Output of a DFT surrogate for possibly hypothetical materials (not calculations):

[ML-r2SCAN+rVV10] Ta (110)–VN (001) (rock salt structure) interface (remark: this method failed a lab check): reversible work per unit area to separate the interface into two free surfaces = 3.19 J m⁻²
[ML-DFT-r2SCAN] Li₁₂Pu₄Zr₉Zn₃Ga₄ (space group P3m1): modulus of elasticity in shear = 37.2 GPa
[ML-r2SCAN+rVV10] amorphous Al₁₉Hf₁₁.₅Mg₉.₁O₆₀.₅ (remark: a learned potential made the glass): ΔEf = -3.34 eV atom⁻¹
[ML-DFT-r2SCAN] TiV₂HgC₂ (space group P6₃/mmc), (20-21) facet: work function φ = 4.12 eV
[ML-r2SCAN with HSE06's shift] amorphous Nb₂₁.₇Te₈O₇₀.₃ (remark: a learned potential made the glass; this method failed a lab check): estimated optical band gap (Tauc) = 3.84 eV
[ML-DFT-r2SCAN] Ti₁₄NbV₂Pd₂Pt₉ (space group I4/mmm): plasma frequency = 3.08 eV
[ML-r2SCAN with hybrid band edges] amorphous B0.7Hf0.3O1.65 on Si3Ge (remark: a learned potential made the glass; this method failed a lab check): electron injection barrier = 2.75 eV
[ML-r2SCAN with hybrid band edges] Tm₀.₇Sc₀.₃O₁.₂₉N₀.₁₄/GaN heterojunction (remark: a learned potential made the glass; this method failed a lab check; 4f levels left out): electron injection barrier = 1.44 eV
[ML-DFT-HSE06] FeInSe₃ (space group P-3m1): estimated band gap = 0.74 eV
[ML-r2SCAN+U] Rb₂GeVF₆ (space group P-1): CBM effective mass = 1.21 m0
[ML-DFT-r2SCAN] CdZn₄O₅ (space group I4/mmm): B0 = 176 GPa
[ML-DFT-r2SCAN] In₈O₂Br₃ (space group C2/m), (20-3) facet: work function φ = 4.14 eV
[ML-DFT-r2SCAN] Fe₁₇Si₁₅B₇Mo₇ (space group P-3m1): modulus of elasticity in shear = 146 GPa
[ML-r2SCAN with hybrid band edges] amorphous Lu2Hf2O7 on Si (remark: a learned potential made the glass; this method failed a lab check): electron injection barrier = 1.68 eV
[ML-RPBE] c-BN, (110) facet: DFT (RPBE) adsorption energy for S* = 0.00 eV
[ML-DFT-HSE06] Cs₂PtTe₂ (space group Immm): estimated band gap = 1.70 eV
[ML-r2SCAN+rVV10] MoRuBi4 (space group P21212): modulus of elasticity in shear = 41.3 GPa
[ML-DFT-HSE06] Cu₂CdSiS₄ (space group P2₁/m), Cd vacancy defect (remark: further charges may be stable): acceptor ionization energy (0/-) = 0.10 eV
[ML-r2SCAN+rVV10] amorphous Sn₁₅.₉Ge₁₄.₉Zn₃.₈O₆₅.₄ (remark: a learned potential made the glass): ΔEf = -1.69 eV atom⁻¹
[ML-r2SCAN+rVV10] amorphous Si₁₉Na₁₇.₂B₆.₉O₅₆.₉ (remark: a learned potential made the glass): Young's modulus = 43.9 GPa
[ML-r2SCAN with HSE06's shift] amorphous silver-antimony-tellurium-sulfur (13 at.% Ag, 53 at.% Sb, 12 at.% Te and 22 at.% S) (remark: a learned potential made the glass; this method failed a lab check): estimated optical band gap (Tauc) = 0.38 eV
[ML-DFT-r2SCAN] AgGaSiO₄ (space group R3c): modulus of elasticity in shear = 18.7 GPa
[ML-DFT-r2SCAN] SrYNpO6 (space group P-31c): electronic contribution to the dielectric constant = 4.05
[ML-r2SCAN+rVV10] TiPtSb₆ (space group C2/m): heat of formation = -0.29 eV atom⁻¹
[ML-DFT-r2SCAN] Ba₂In₂Sn₂As (space group C2/m): modulus of elasticity in shear = 14.6 GPa
[ML-r2SCAN with HSE06 band edges] AgMgPS₄ (space group Pna2₁), Ag vacancy defect (remark: further charges may be stable): acceptor ionization energy (0/-) = 0.55 eV
[ML-r2SCAN+U] Li₄NiO₃ (space group C2/m): heat of formation = -1.78 eV atom⁻¹
[ML-DFT-r2SCAN] Pb₂CdO₃ (space group Pnma), (001) facet: surface energy σ = 0.27 J m⁻²
[ML-r2SCAN, quasi-harmonic to first order] Fe2SbAs3 (space group P21): mean linear thermal expansion coefficient at 300 K from r2SCAN = 11.2 ×10⁻⁶ K⁻¹
[ML-DFT-r2SCAN] amorphous La₂₀.₆P₈.₁Y₈.₁O₆₃.₂ (remark: a learned potential made the glass): static k value = 18.9
[ML-DFT-r2SCAN] CaTb2Se4 (space group P2/m), (100) surface (remark: 4f levels left out): ionization potential (IP) = 5.33 eV
[ML-DFT-r2SCAN] Li₂SnS₂ (space group P-3m1): modulus of elasticity in shear = 29.9 GPa